Estimates for ideal, clean interfaces

crystal  functional  remark  work of separation [J/m^2]
orthorhombic LaOS(111) covered by cubic BaNbO3(100)  surrogate r2SCAN+rVV10  this method failed a lab check: work of separation  1.8
silver(001) on top of N-terminated ditantalum nitride (0001)  surrogate r2SCAN+rVV10  this method has passed no lab check, and failed one on pairs that react  1.4
P4/mmm MnPd(001) on Im-3m W(110)  surrogate r2SCAN+rVV10  -  4.6
P63/mmc AuSn(0001) on Pm-3n Nb3Te(111)  surrogate r2SCAN+rVV10  -  3.4